Surrogate-model predictions for known or invented materials

## ScSbN (I23)
ML-r²SCAN+rVV10 results
absorption of a small sphere in water (400 to 700 nm): 14.7 μm²/μm³

## YNiIrMg (I-4m2)
ML-DFT-r2SCAN results
absorption of a small sphere in water (400 to 700 nm): 20.0 μm²/μm³

## PdIn₂Mg₂ (C2/m)
ML-DFT-r2SCAN results
absorption of a small sphere in water (400 to 700 nm): 13.9 μm²/μm³

## Ce₅GaSb₄ (P2₁/c)
ML-r²SCAN+rVV10 results
absorption of a small sphere in water (400 to 700 nm): 13.5 μm²/μm³

## MgSn₄Al₈ (I4/mmm)
ML-DFT-r2SCAN results
absorption of a small sphere in water (400 to 700 nm): 4.51 μm²/μm³

## HfScCu₂Ge₄ (P4mm)
ML-DFT-r2SCAN results
absorption of a small sphere in water (400 to 700 nm): 13.5 μm²/μm³

## In₄Pd₅Pt₅ (R-3)
ML-DFT-r2SCAN results
absorption of a small sphere in water (400 to 700 nm): 19.7 μm²/μm³

## ZrHfNi2 (P4/mmm)
ML-DFT-r2SCAN results
absorption of a small sphere in water (400 to 700 nm): 17.1 μm²/μm³